Surrogate-model predictions

{"compound": "zinc-blende CdTe", "system": "Cu occupying one Cd site and substitutional P on the Te site on neighbouring sites", "method": "ML-HSE06", "binding energy with pair and constituents neutral [eV]": 0.51}
{"compound": "diamond-cubic Ge", "space_group": "Fd-3m", "system": "one S atom in place of a host Ge atom and Co at an interstitial site side by side", "method": "ML-predicted HSE06", "neutral complex dissociation energy [eV]": 0.74}
{"compound": "HfZrO4", "space_group": "Pc", "system": "Sr on the Hf site paired with an extra, interstitial Cu atom, an ordered alloy", "method": "surrogate HSE06", "binding energy at E_F = the host's own trapped hole's level [eV]": -0.56}
{"compound": "C", "space_group": "Fd-3m", "system": "Mg on C's site next to Sr on C's site", "method": "surrogate HSE06", "binding energy when E_F lies at the valence band's top [eV]": 6.43}
{"compound": "SiGe, ordered as zinc blende (the real alloy is random)", "system": "first-neighbour pair formed by C at a site normally held by Si and Bi on the Ge sublattice", "method": "surrogate HSE06", "fixed-charge binding energy for Bi_Ge(+1) + C_Si(0) + 2 e⁻ → Bi_Ge–C_Si(-1) [eV]": 0.46}
{"compound": "periclase (MgO)", "system": "Fe atom at an interstitial site beside Ga substituting for Mg", "method": "ML-estimated HSE06", "fixed-charge binding energy for Ga_Mg(+1) + Fe_i(+1) → Ga_Mg–Fe_i(+2) [eV]": -0.3}
{"compound": "4H-SiC", "system": "arsenic on the carbon site paired with germanium on the carbon site", "method": "ML-predicted HSE06", "binding energy (positive if they attract) (between neutral defects) [eV]": -0.19}
{"compound": "zinc-blende GaAs", "system": "nearest-neighbour pair of Ag substituting for Ga and one Se atom in place of a host As atom", "method": "estimated HSE06", "binding energy in the neutral charge state [eV]": 1.8}
{"compound": "rhombohedral LaAlO3", "system": "nearest-neighbor pair of a S_O substitution and Ba replacing a La atom", "method": "surrogate HSE06", "energy gain upon Ba_La(-1) + S_O(0) → Ba_La–S_O(-1) [eV]": 0.09}
{"compound": "bixbyite In2O3", "space_group": "Ia-3", "system": "S_O-C_i pair", "method": "ML-HSE06", "binding energy (positive if they attract) (S_O(0) + C_i(0) → S_O–C_i(0)) [eV]": 0.38}
{"compound": "wurtzite GaN", "system": "As_Ga-Cd_Ga pair", "method": "ML-estimated HSE06", "binding energy (positive if they attract) (Fermi level at mid-gap) [eV]": 1.11}
{"compound": "c-Si", "system": "nearest-neighbour configuration of the Pd_Si substitutional defect and an extra Cl atom between lattice sites", "method": "ML-HSE06", "charge-neutral pair binding energy [eV]": 1.47}